Learned estimates of DFT results for possibly hypothetical materials (not first-principles results):

With an ML model of a dielectric-dependent hybrid+SOC, we obtain for β-Al0.75In0.5Ga0.75O3/β-AlGaO3 on β-Al1.25In0.5Ga0.25O3(001) (remark: this method failed a lab check) a valence band discontinuity ΔE_v (positive if higher in the first layer) of 0.2 eV. With an ML model of a dielectric-dependent hybrid+SOC, we obtain for PbSnO3/LaAl0.5Lu0.5O3 on SrTiO3(001) (remark: this method failed a lab check) a valence band discontinuity ΔE_v (positive if higher in the first layer) of 0.4 eV. With an ML model of a dielectric-dependent hybrid+SOC, we obtain for the Ba0.5Ca0.5Hf0.25Sn0.75O3/Pb0.5Ba0.5TiO3 interface (substrate: LaGa0.5Sc0.5O3(001)) (remark: this method failed a lab check) a valence band discontinuity ΔE_v (positive if higher in the first layer) of -1.6 eV. With an ML model of a dielectric-dependent hybrid+SOC, we obtain for the Bi0.5La0.5LuO3/YIn0.5Sc0.5O3 interface (substrate: KNbO3(001)) (remark: this method failed a lab check) a valence band discontinuity ΔE_v (positive if higher in the first layer) of 1.1 eV. Calculations on the lead metastannate/NaSb0.75Ta0.25O3 interface (substrate: BaTiO3(001)) with an ML model of a dielectric-dependent hybrid+SOC (remark: this method failed a lab check) yield a valence band discontinuity ΔE_v (positive if higher in the first layer) of 1.0 eV. With an ML model of a dielectric-dependent hybrid+SOC, we obtain for the β-In0.5Al1.5O3/β-AlGaO3 interface (substrate: β-AlIn0.25Ga0.75O3(001)) (remark: this method failed a lab check) a valence band discontinuity ΔE_v (positive if higher in the first layer) of -0.1 eV. With an ML model of a dielectric-dependent hybrid+SOC, we obtain for the SrTi0.25Sn0.75O3/sodium antimonate interface (substrate: SrSn0.75Ti0.25O3(001)) (remark: this method failed a lab check) a valence band discontinuity ΔE_v (positive if higher in the first layer) of 0.2 eV. Calculations on the barium stannate/KSb0.5Ta0.5O3 interface (substrate: Ba0.5Pb0.5TiO3(001)) with an ML model of a dielectric-dependent hybrid+SOC (remark: this method failed a lab check) yield a valence band discontinuity ΔE_v (positive if higher in the first layer) of 0.0 eV. With an ML model of a dielectric-dependent hybrid+SOC, we obtain for β-Al1.25In0.25Ga0.5O3/β-Al0.5Ga1.5O3 on β-Al0.5In0.25Ga1.25O3(001) (remark: this method failed a lab check) a valence band discontinuity ΔE_v (positive if higher in the first layer) of -0.2 eV. With an ML model of a dielectric-dependent hybrid+SOC, we obtain for BaTiO3/Sr0.5Ca0.5ZrO3 on Ba0.5Ca0.5HfO3(001) (remark: this method failed a lab check) a valence band discontinuity ΔE_v (positive if higher in the first layer) of 0.9 eV. With an ML model of a dielectric-dependent hybrid+SOC, we obtain for La0.5Y0.5Al0.5In0.5O3/NaSbO3 on YLuO3(001) (remark: this method failed a lab check) a valence band discontinuity ΔE_v (positive if higher in the first layer) of 0.3 eV. Calculations on the β-In0.5Al1.5O3/β-Al0.75In0.5Ga0.75O3 interface (substrate: β-Al0.25Ga1.75O3(001)) with an ML model of a dielectric-dependent hybrid+SOC (remark: this method failed a lab check) yield a valence band discontinuity ΔE_v (positive if higher in the first layer) of -0.4 eV. Calculations on the β-Ga1.5In0.5O3/β-Ga2O3 interface (substrate: β-Al0.75Ga1.25O3(001)) with an ML model of a dielectric-dependent hybrid+SOC (remark: this method failed a lab check) yield a valence band discontinuity ΔE_v (positive if higher in the first layer) of 0.2 eV. With an ML model of a dielectric-dependent hybrid+SOC, we obtain for the silver niobate/lanthanum scandate interface (substrate: KSbO3(001)) (remark: this method failed a lab check) a valence band discontinuity ΔE_v (positive if higher in the first layer) of 0.8 eV. With an ML model of a dielectric-dependent hybrid+SOC, we obtain for the β-Ga0.5Al1.5O3/β-Al0.75In0.5Ga0.75O3 interface (substrate: β-Al1.25In0.5Ga0.25O3(010)) (remark: this method failed a lab check) a valence band discontinuity ΔE_v (positive if higher in the first layer) of -0.2 eV. With an ML model of a dielectric-dependent hybrid+SOC, we obtain for the lead zirconate/LaY0.25Al0.75O3 interface (substrate: SrTiO3(001)) (remark: this method failed a lab check) a valence band discontinuity ΔE_v (positive if higher in the first layer) of 1.0 eV. With an ML model of a dielectric-dependent hybrid+SOC, we obtain for the potassium niobate/Pb0.5Ba0.5SnO3 interface (substrate: SrTiO3(001)) (remark: this method failed a lab check) a valence band discontinuity ΔE_v (positive if higher in the first layer) of -0.3 eV. With an ML model of a dielectric-dependent hybrid+SOC, we obtain for the CaTi0.75Sn0.25O3/lanthanum scandate interface (substrate: NdScO3(001)) (remark: this method failed a lab check) a valence band discontinuity ΔE_v (positive if higher in the first layer) of -0.1 eV. Calculations on the β-In0.5Al1.5O3/β-AlGa0.75In0.25O3 interface (substrate: β-Al1.25In0.25Ga0.5O3(010)) with an ML model of a dielectric-dependent hybrid+SOC (remark: this method failed a lab check) yield a valence band discontinuity ΔE_v (positive if higher in the first layer) of -0.1 eV. With an ML model of a dielectric-dependent hybrid+SOC, we obtain for LaScO3/SrSn0.5Ti0.5O3 on BiYO3(001) (remark: this method failed a lab check) a valence band discontinuity ΔE_v (positive if higher in the first layer) of 0.2 eV. Calculations on the Bi0.5Y0.5ScO3/calcium hafnate interface (substrate: NdGaO3(001)) with an ML model of a dielectric-dependent hybrid+SOC (remark: this method failed a lab check) yield a valence band discontinuity ΔE_v (positive if higher in the first layer) of 1.4 eV. With an ML model of a dielectric-dependent hybrid+SOC, we obtain for the lead hafnate/lead zirconate interface (substrate: PbTiO3(001)) (remark: this method failed a lab check) a valence band discontinuity ΔE_v (positive if higher in the first layer) of 0.0 eV. With an ML model of a dielectric-dependent hybrid+SOC, we obtain for the KNb0.5Ta0.5O3/calcium hafnate interface (substrate: Ba0.5Pb0.5TiO3(001)) (remark: this method failed a lab check) a valence band discontinuity ΔE_v (positive if higher in the first layer) of 0.3 eV. With an ML model of a dielectric-dependent hybrid+SOC, we obtain for the KNb0.25Ta0.75O3/BiIn0.75Sc0.25O3 interface (substrate: PbZr0.5Ti0.5O3(001)) (remark: this method failed a lab check) a valence band discontinuity ΔE_v (positive if higher in the first layer) of -0.7 eV. With an ML model of a dielectric-dependent hybrid+SOC, we obtain for the AgNb0.75Ta0.25O3/SrTi0.25Zr0.75O3 interface (substrate: KNbO3(001)) (remark: this method failed a lab check) a valence band discontinuity ΔE_v (positive if higher in the first layer) of 1.0 eV. Calculations on the β-Al0.75In0.5Ga0.75O3/β-Ga0.75Al1.25O3 interface (substrate: β-Al0.5In0.5GaO3(010)) with an ML model of a dielectric-dependent hybrid+SOC (remark: this method failed a lab check) yield a valence band discontinuity ΔE_v (positive if higher in the first layer) of 0.1 eV. Calculations on the Ca0.5Ba0.5HfO3/Ca0.5Sr0.5ZrO3 interface (substrate: BaHf0.5Ge0.5O3(001)) with an ML model of a dielectric-dependent hybrid+SOC (remark: this method failed a lab check) yield a valence band discontinuity ΔE_v (positive if higher in the first layer) of 0.0 eV. Calculations on the lanthanum scandate/strontium stannate interface (substrate: NdScO3(001)) with an ML model of a dielectric-dependent hybrid+SOC (remark: this method failed a lab check) yield a valence band discontinuity ΔE_v (positive if higher in the first layer) of 0.7 eV. With an ML model of a dielectric-dependent hybrid+SOC, we obtain for the calcium zirconate/YLu0.25Ga0.75O3 interface (substrate: Na0.5Ag0.5NbO3(001)) (remark: this method failed a lab check) a valence band discontinuity ΔE_v (positive if higher in the first layer) of -0.5 eV. With an ML model of a dielectric-dependent hybrid+SOC, we obtain for the SrSn0.75Zr0.25O3/Y0.5La0.5LuO3 interface (substrate: BiScO3(001)) (remark: this method failed a lab check) a valence band discontinuity ΔE_v (positive if higher in the first layer) of -1.2 eV. With an ML model of a dielectric-dependent hybrid+SOC, we obtain for the β-AlGaO3/β-In0.25Al0.75GaO3 interface (substrate: β-Al0.5In0.5GaO3(−201)) (remark: this method failed a lab check) a valence band discontinuity ΔE_v (positive if higher in the first layer) of -0.1 eV. With an ML model of a dielectric-dependent hybrid+SOC, we obtain for the NaSb0.25Nb0.75O3/strontium zirconate interface (substrate: LaScO3(001)) (remark: this method failed a lab check) a valence band discontinuity ΔE_v (positive if higher in the first layer) of 0.5 eV.